Estimates, from a fitted model

Columns: ML-estimated band gap [electron volts]; ML-estimated total thermal conductivity [W/m·K]; ML-estimated characteristic Debye temperature [K]; ML-estimated atomic volume [Å³]
HfInAgS4 (space group Imma), 1.6 1.28 220 22.3
TaNd2NaO6 (space group P21/c), 4.4 1.87 390 13.52
Mn0.12I2Pb0.88, 2.5 0.53 100 40.3
La(AgSe)3, 1.2 0.451 190 24.0
TlYS2O6, 4.5 1.46 250 15.74
La2PZnO6, 5.0 2.94 420 12.14
GaSr2Te5Y, 1.2 0.75 190 32.8
Er0.36B5.64O, 2.7 24.4 1000 8.12
CdBe2Li2GeP4, 1.8 5.3 450 16.80
Cu1.8Bi0.2O, 2.1 1.68 200 13.81
Pb0.73Sr0.27S, 1.5 0.98 220 26.4
BaLiAs0.7P0.3, 1.4 1.59 270 26.4
AgEuPS4, 2.3 0.95 220 22.9
CaPdPt2O6, 1.3 8.0 380 11.62
CuP6PtC4N14, 3.0 6.6 360 15.56
BaMgBiCl, 1.0 1.58 210 32.1
Ni0.94Nb0.06O, 3.6 13.3 580 9.37
ZnAg2GeTe4 (space group I-4), 0.8 1.00 180 29.6
W0.5Hf0.5S2, 1.0 9.1 230 19.86
CuGa0.43Cr0.57O2 (space group R-3m), 3.0 4.01 460 11.01
Be2Sr4Ge4As2O17, 4.8 1.63 420 13.69
Rh0.81Ir0.19S3, 1.3 8.0 410 16.51
SrSn0.63Al0.37O3, 4.4 3.90 540 12.26
Sn2Cd3Rb4As6, 0.9 1.07 180 30.7